Estimates for ideal, clean interfaces

α-Ti2Se(110) on top of cubic ZnS(110) / surrogate r2SCAN+rVV10 (remark: this method failed a lab check: work of separation) / ideal work of separation: 2.12 J/m2
trigonal Co2AlSi2(11-20) on top of hexagonal close-packed Os(10-10) / surrogate r2SCAN+rVV10 / ideal work of separation: 4.57 J/m2
cubic TiN(100) on top of orthorhombic ThSe2(100) / surrogate r2SCAN+rVV10 (remark: this method failed a lab check: work of separation) / ideal work of separation: 0.75 J/m2
P41212 MgAs4(101) on P-4m2 Si3Ge(110) [diamond structure (100)] / surrogate r2SCAN+rVV10 / ideal work of separation: 1.36 J/m2
Cu3Au-type NbIr3(111) on top of full-Heusler Co2FeAl(110) / surrogate r2SCAN+rVV10 / ideal work of separation: 4.73 J/m2
W5Si3-type V5Si3(110) on top of hexagonal CdSe(10-10) / surrogate r2SCAN+rVV10 (remark: this method failed a lab check: work of separation) / ideal work of separation: 1.89 J/m2
fcc Cu(111) on top of tetragonal PrOI(001) / surrogate r2SCAN+rVV10 (remark: this method failed a lab check: work of separation) / ideal work of separation: 0.36 J/m2
Pnma NiSi(001) on Pm-3m CoAl(111) / surrogate r2SCAN+rVV10 / ideal work of separation: 4.72 J/m2
trigonal Sm2O2S(0001) on top of trigonal SnSe2(0001) / surrogate r2SCAN+rVV10 / ideal work of separation: 0.53 J/m2
Co(0001) on MgF2(101) (rutile structure) / surrogate r2SCAN+rVV10 (remark: this method failed a lab check: a work of adhesion's change between two substrates) / ideal work of separation: 0.56 J/m2
B2 TbZn(111) on top of hexagonal Ta5N6(0001) / surrogate r2SCAN+rVV10 / ideal work of separation: 3.73 J/m2
monoclinic NbSb2(10-1) on top of tetragonal Hf3Si2(110) / surrogate r2SCAN+rVV10 / ideal work of separation: 3.4 J/m2
P42/mmc PtS(001) on R-3m SrZrN2(10-14) / surrogate r2SCAN+rVV10 / ideal work of separation: 0.99 J/m2
hexagonal MoP(10-11) on top of hexagonal LiPd(0001) / surrogate r2SCAN+rVV10 / ideal work of separation: 2.99 J/m2
Pmc21 ScAlN2(100) [wurtzite (11-20)] on P42/mmc PtS(110) / surrogate r2SCAN+rVV10 / ideal work of separation: 1.9 J/m2
Co2Si-type Ni2Ge(100) on top of hexagonal MnAs(10-10) / surrogate r2SCAN+rVV10 / ideal work of separation: 1.9 J/m2
tetragonal Sn(110) on top of tetragonal Ba3In2O6(001) / surrogate r2SCAN+rVV10 (remark: this method failed a lab check: work of separation) / ideal work of separation: 0.78 J/m2
cubic Ge(110) on top of cubic AlAs(110) / surrogate r2SCAN+rVV10 / ideal work of separation: 2.1 J/m2
cubic VN(100) on top of trigonal La2O3(0001) / surrogate r2SCAN+rVV10 (remark: this method failed a lab check: work of separation) / ideal work of separation: 0.92 J/m2
hexagonal AuSn(10-10) on top of cubic LaPd3(100) / surrogate r2SCAN+rVV10 / ideal work of separation: 2.6 J/m2
P-6m2 MoC(10-11) on I4/mcm Ir3Si(110) / surrogate r2SCAN+rVV10 / ideal work of separation: 5.25 J/m2
cubic ScPt(111) on top of Cu3Au-type HfIr3(110) / surrogate r2SCAN+rVV10 / ideal work of separation: 4.84 J/m2
cubic LaTe(100) on top of trigonal Ni2In3(01-11) / surrogate r2SCAN+rVV10 / ideal work of separation: 1.25 J/m2
C49 ZrSi2(001) on top of cubic MgSe(100) / surrogate r2SCAN+rVV10 (remark: this method failed a lab check: work of separation) / ideal work of separation: 0.8 J/m2